rhombohedral AgAsP₂Te₆ (0001) surface [No. 148]; ML-r²SCAN+rVV10; ionization potential 5.16 eV
trigonal MgZnAu₂S₆ (0001) surface [No. 163]; ML-r²SCAN+rVV10; ionization potential 6.13 eV
trigonal Bi₄As₂Se₃ (0001) surface [No. 164]; ML-r2SCAN; ionization potential 5.92 eV
cubic BaSiO₃ (310) surface [No. 221]; ML-r²SCAN+rVV10; ionization potential 4.88 eV
cubic NbO₂F (100) surface [No. 204]; ML-r2SCAN; ionization potential 8.56 eV
monoclinic YWN₃ (110) surface [No. 15]; ML-r²SCAN+rVV10; ionization potential 5.39 eV
orthorhombic MgCd₂Te₂Se (100) surface [No. 36]; ML-r²SCAN+rVV10; ionization potential 6.03 eV
monoclinic Ni₃TiO₅ (110) surface [No. 12]; ML-r²SCAN+U; ionization potential 5.65 eV
monoclinic Mg₂Al₂Te₅ (001) surface [No. 5]; ML-r²SCAN+rVV10; ionization potential 5.68 eV
NaGaBr4 [P212121], (001) surface; ML-r²SCAN+rVV10; ionization potential 7.56 eV
orthorhombic HfSn₃O₈ (010) surface [No. 71]; ML-r2SCAN; ionization potential 7.74 eV
BaSr2Sn2O7 [P42/mnm], (110) surface; ML-r2SCAN; ionization potential 5.17 eV
SbVO4 [I-43m], (100) surface; ML-r²SCAN+rVV10; ionization potential 7.36 eV
Zn4GeTe5 [P3m1], (01-12) surface; ML-r²SCAN+rVV10; ionization potential 5.14 eV
Lu2CeSnS6 [C2/m], (001) surface; ML-r²SCAN+rVV10; ionization potential 5.45 eV
tetragonal B₂MnO₄ (001) surface [No. 139]; ML-r2SCAN; ionization potential 4.98 eV
cubic KCaSnTaO₆ (110) surface [No. 216]; ML-r2SCAN; ionization potential 6.35 eV
rhombohedral TlCoGeS₄ (0001) surface [No. 148]; ML-r2SCAN; ionization potential 5.26 eV
orthorhombic Nb₂I₅Br (100) surface [No. 59]; ML-r2SCAN; ionization potential 5.33 eV
MgSnN2 [Fd-3m], (311) surface; ML-r2SCAN; ionization potential 4.47 eV
rhombohedral Gd₂S₃ (101̄7) surface [No. 166]; ML-r²SCAN+D4; ionization potential 6.12 eV
monoclinic TlGaTe₂ (111̄) surface [No. 5]; ML-r2SCAN; ionization potential 5.13 eV
triclinic BeP₃Se₄ (100) surface [No. 2]; ML-r²SCAN+rVV10; ionization potential 5.69 eV
orthorhombic LiTlCN (011) surface [No. 62]; ML-r2SCAN; ionization potential 4.65 eV
LaY2Ag3F12 [P4122], (111) surface; ML-r2SCAN; ionization potential 6.05 eV
Sr2Hg3N3F [Cmce], (110) surface; ML-r2SCAN; ionization potential 4.23 eV
trigonal Ga₄V₂O₉ (0001) surface [No. 165]; ML-r²SCAN+U; ionization potential 4.87 eV
monoclinic ScBr₃Cl₆ (100) surface [No. 15]; ML-r²SCAN+rVV10; ionization potential 7.16 eV
orthorhombic Zn₂SiO₄ (111) surface [No. 70]; ML-r2SCAN; ionization potential 6.16 eV
Tb2Pr3Si2S8Br3 [P21], (101) surface; ML-r²SCAN+rVV10 (remark: 4f levels left out); ionization potential 4.95 eV
monoclinic PrSbO₄ (110) surface [No. 14]; ML-r²SCAN+rVV10 (remark: 4f levels left out); ionization potential 6.59 eV
orthorhombic PbCd₁₂Zn₃S₁₆ (130) surface [No. 25]; ML-r²SCAN+rVV10; ionization potential 5.79 eV